Learned estimates of DFT results for materials that may not exist (not first-principles results).

| formula | space group | case | theory | remark | result |
|---|---|---|---|---|---|
| Ti | P6₃/mmc, #194 | dilute Ag impurity | ML-r²SCAN | - | heat of solution with respect to the pure elemental solute 0.4 eV |
| LaRu3B2 | P6/mmm | - | ML-r²SCAN | - | average linear thermal expansion coefficient at 300 K 9 10⁻⁶/K |
| Ni13Ir2O16 | R-3m | - | ML-r2SCAN+U | - | estimated band gap 1.8 eV |
| AgCrO₄ | P2₁/c, #14 | - | ML-r²SCAN | - | bulk elastic modulus 37 GPa |
| RbNa₂YSi₆O₁₅ | Imma, #74 | sodium on the rubidium site (Na_Rb), in the growth that favours it most | ML-r2SCAN with HSE06 band edges | further charges may be stable | formation energy with the Fermi level at midgap 0.3 eV |
| GaAs/Zn0.875Cd0.125Se on GaAs(001) | - | - | ML-HSE06 + spin-orbit coupling | this method failed a lab check | valence-band edge of GaAs above that of Zn₀.₈₇₅Cd₀.₁₂₅Se 0.8 eV |
| rocksalt-derived Mg₂NbN₃ | C2/m, #12 | - | ML-r²SCAN | - | ion-clamped dielectric constant 8 |
| NbPd₄Pt | C2/m, #12 | - | ML-r²SCAN | - | estimated band gap 0.0 eV |
| La₂W₄O₁₅ | P-1, #2 | - | ML-r²SCAN | - | bulk elastic modulus 70 GPa |
| KNa₄FeO₄ | Cm, #8 | - | ML-r2SCAN+U | - | rigidity modulus 24 GPa |
| ZnGa₂O₄(100) [Fd-3m] on SrGeTeO₆(11-20) [P312] | - | - | ML-r2SCAN+rVV10 | this method failed a lab check | W_sep 2.5 J/m² |
| DyOF | P4/nmm | (110) surface | ML-r²SCAN | 4f levels left out | IP 5.7 eV |